compound	symmetry	system	method	E_surf [J/m²]
Ru2Si	Fm-3m	(311) surface	ML-r2SCAN	1.92